compound & symmetry & case & method & remark & result \\
\hline
amorphous Zr45Y34Si21 oxide & - & - & ML-r²SCAN+rVV10 & a learned potential made the glass & density 4.80 g cm⁻³ \\
AcNbO4 & P2/c & - & ML-r²SCAN+rVV10 & - & bulk elastic modulus 137 GPa \\
Nb8O9N7 & Pmm2 & - & ML-r2SCAN meta-GGA & - & free-carrier plasma frequency 1.58 eV \\
CuInSeS & I2_12_12_1 & S vacancy diffusion, ion charge: -2, path: the easiest & ML-HSE06 on a learned potential's paths & - & migration energy 1.00 eV \\